Machine-learning estimates, not calculations

Q: What does surrogate r2SCAN+rVV10 give for the tetragonal WSi2 (110)/monoclinic Gd3BiO3 (001) interface (remark: this method failed a lab check: work of separation)?
A: The work of separation is 1.6 J/m^2.

Task: estimate the surrogate r2SCAN+rVV10 result for the hexagonal MoN (10-10)/cubic GaAs (100) interface (remark: this method failed a lab check: work of separation).
Answer: work of separation 1.95 J/m^2